Approximate values from a learned model for possibly hypothetical materials (not first-principles results).

compound; space group; case; theory; remark; result
ordered CdSe0.5S0.5; P-4m2; hydrogen interstitial defect (H(i)); ML-HSE06; further charges may be stable; (0/+) charge transition level above the VBM 1.74 eV
amorphous SiO2/HfO2 stack with an oxide layer whose cations are 50% boron and 50% molybdenum; -; -; ML-r2SCAN; "a learned potential made the glass; this method failed a lab check; the HfO2 is largely crystalline"; threshold voltage shift -0.224 V
ordered CuTe0.25S0.75; P3m1; Te_Cu + Cu_Te antisite pair, charge: 0; ML-r2SCAN+rVV10; -; formation energy of a close antisite pair 1.72 eV
U5Ra3Ba2O20; Pnna; -; ML-r2SCAN; without LO-TO splitting; highest Γ-point phonon frequency 802 cm-1
PtTe2–single-layer TiS3 interface; -; -; ML-r2SCAN+rVV10; -; unrelaxed W_sep 0.34 J/m^2
AlAs1−xPx (x = 0.6875)/AlxGa1−xP (x = 0.25) heterojunction, pseudomorphic on GaAs(001); -; -; ML-HSE06 + spin-orbit coupling; this method failed a lab check; CBM of Al0.25Ga0.75P relative to AlAs0.3125P0.6875 0.18 eV
zirconium triselenide; P2_1/m; antimony at the selenium position (SbSe); ML-HSE06; further charges may be stable; (0/+) charge transition level above the VBM 0.38 eV
Cu4Hf2Y5; P4/mmm; -; ML-r2SCAN; -; K_0 72 GPa
In0.25Al0.5Ga0.25N/MgxZn1−xO (x = 0.375) heterojunction, pseudomorphic on Al0.1875Ga0.8125N(0001); -; -; ML-HSE06 + spin-orbit coupling; this method failed a lab check; CBM of Mg0.375Zn0.625O relative to In0.25Al0.5Ga0.25N 0.31 eV
Mn-doped Cu at 800 K; -; -; ML-r2SCAN; -; Gibbs free energy of grain boundary segregation -0.23 eV
a-Ti0.78Bi0.12W0.1O2.04; -; -; ML-r2SCAN+rVV10; a learned potential made the glass; formation energy -2.98 eV/atom
C4H20MnN2O10S2; P-1; -; ML-HSE06; -; electronic dielectric constant 2.43
Li2Te2O7; P-1; Li_Te + Te_Li antisite pair, charge: 0; ML-r2SCAN; -; formation energy of a close antisite pair 4.00 eV
Fe3Si on H-terminated diamond(111); -; -; ML-r2SCAN; -; interfacial energy σ 1.82 J/m^2
a-Al0.77Si0.13K0.1O1.47; -; -; ML-r2SCAN+rVV10; a learned potential made the glass; formation energy -3.13 eV/atom
ordered Bi2Te1.5S1.5; R3m; (0001) face, from the bulk band edges; ML-HSE06; -; ionization energy 5.56 eV